Estimates, from a fitted model

For each compound: ML-estimated thermal conductivity [W/(m K)]; ML-estimated formation enthalpy [eV atom⁻¹]; ML-estimated melting point T_m [K]
KCaCl3: 1.88 -2.6 968
potassium indium oxide K8In2O7: 2.03 -1.6 1194
cesium silver selenide CsAgSe: 0.59 -0.8 1003
copper chromium tin telluride CuCr0.75Sn1.25Te4: 0.94 -0.27 881
Nd0.04Mg4.96V3O12F: 3.83 -2.9 1615
Cu3NbS3.95Se0.05: 3.86 -0.71 1419
samarium yttrium sulfide Sm0.1Y0.9S: 26.3 -2.3 2259
Al2InSi3Te9: 0.72 -0.35 919